Surrogate-model predictions for known or invented materials:

crystal	symmetry	functional	static k value
TeC	P6cc	ML-r2SCAN meta-GGA	11.5
SiSn5Cl3F11	C2/m	ML-r²SCAN and r²SCAN+rVV10	23.1
SrScO(BO3)	Pnma	ML-r2SCAN meta-GGA	12.8
Ca4SiW2O12	#148	ML-r2SCAN meta-GGA	25.4
FeAs3(PO4)6	#182	ML-r²SCAN+U and HSE06	7.9
Pr4PdO7	#12	ML-r2SCAN meta-GGA	19.4
Sr3AlN3	#62	ML-r²SCAN and r²SCAN+rVV10	17.7
perovskite GdRhO3	-	ML-r2SCAN meta-GGA	19.1
RbCuZrS3	#63	ML-r²SCAN and r²SCAN+rVV10	38.2
Sr2Ta2Al4CdO14	#10	ML-r²SCANh	16.8
LiAlSe2 (lithium aluminum selenide)	#122	ML-r²SCAN and r²SCAN+rVV10	6.9
HfAs2O7 (hafnium pyroarsenate)	#5	ML-DFT (PBEsol)	9.9